Output of a DFT surrogate for materials that may not exist.

ML-r2SCAN meta-GGA run on K2BaBe2H8 in R-3m finished: ΔE_f = -0.41 eV atom⁻¹